README: all listed values are machine-learned estimates of what the stated method would give and should not be cited as calculations or measurements. Some random noise has been added.

Using ML-estimated r2SCAN meta-GGA, we find that the interface segregation energy for the chromium interstitial at the junction of Ni2In3 and Si(001) (remark: an idealized interface) is -1.5 eV.
With exchange and correlation described by ML-estimated r2SCAN meta-GGA, the bulk-to-interface segregation energy for the zinc interstitial in the interfacial region of Zr3In (relaxed from COD 1539279)/Si(001) (remark: an idealized interface) is about -2.6 eV.
The predicted bulk-to-interface segregation energy for a substitutional gallium atom at the interface of Si(110) with an overlayer of Cr3Si (A15) (remark: an idealized interface), using ML-estimated r2SCAN meta-GGA, is about -0.74 eV.
Method: ML-estimated r2SCAN meta-GGA; property: best-site segregation energy; structure: the lithium interstitial at the plane of contact between Dy0.9Si0.1O1.55 and SiGe(001) (remark: an idealized interface; a learned potential made the glass); value: -2.4 eV.
For a system consisting of an interface between In and Ge(111) containing the Mn_i defect (remark: an idealized interface), the ML-estimated r2SCAN meta-GGA dopant segregation energy (positive if the dopant prefers the semiconductor interior to every interface site) is -2.5 eV.
System: one oxygen atom in an interstitial position at an interface site in the Yb/Si(110) stack (remark: an idealized interface); functional: ML-estimated r2SCAN meta-GGA; best-site segregation energy: -2.65 eV.
We report the ML-estimated r2SCAN meta-GGA segregation energy (dopant energy at the best interface site minus that inside the semiconductor) for a single nitrogen interstitial at the plane of contact between Sc5Si3 (Mn5Si3 type) and Si(111) (remark: an idealized interface) as about -1.57 eV.
The ML-estimated r2SCAN meta-GGA number for the interface segregation energy (lowest-energy interface site minus semiconductor bulk site) of the zirconium interstitial at the boundary between Si(110) and a film of TaNi2Ga (relaxed from COD 1522471) (remark: an idealized interface) is -2.4 eV.
System: antimony at a site normally held by Si at the interface of Zr2Si on SiGe(001) (remark: an idealized interface); functional: ML-estimated r2SCAN meta-GGA; dopant segregation energy (best interface site relative to the semiconductor interior, negative if the interface is preferred): about -1.76 eV.
With ML-estimated r2SCAN meta-GGA, the dopant segregation energy for substitutional indium at the plane of contact between YIn3 (relaxed from COD 1539399) and Si(001) (remark: an idealized interface) is about -1.9 eV.
ML-estimated r2SCAN meta-GGA predicts the solute segregation energy (energy with the dopant at its preferred interface site less that with it in the semiconductor) for Al0.8Y0.2O1.5 on Ge(001) with one silicon atom in place of a host Ge atom at the interface (remark: an idealized interface; a learned potential made the glass) to be about -1.5 eV.
According to ML-estimated r2SCAN meta-GGA, the dopant segregation energy (best interface site relative to the semiconductor interior, negative if the interface is preferred) for selenium on the Si sublattice at an interface site in the Pt3In/Si(110) stack (remark: an idealized interface) equals -1.97 eV.
Our ML-estimated r2SCAN meta-GGA estimate of the interface segregation energy for boron at an interstitial site at the buried interface of Sc3Si5 (AlB2 type with ordered vacancies)-covered SiGe(110) (remark: an idealized interface) is -4.0 eV.
